# Machine-learning estimates for known or invented materials (not simulated directly)

1. LaScₓIn₁₋ₓO₃ (x = 0.75)/BaₓPb₁₋ₓHfO₃ (x = 0.5) interface, (001) orientation, at the in-plane lattice constant of SrHfO₃: an ML model of a dielectric-dependent hybrid + spin-orbit coupling (remark: this method failed a lab check) valence band offset (LaSc₀.₇₅In₀.₂₅O₃ relative to Ba₀.₅Pb₀.₅HfO₃) -0.45 eV
2. Ba0.5Ca0.5HfO3/CaSnO3 on BiAl0.25Sc0.75O3(001): an ML model of a dielectric-dependent hybrid + spin-orbit coupling (remark: this method failed a lab check) valence band offset (Ba₀.₅Ca₀.₅HfO₃ relative to CaSnO₃) 0.32 eV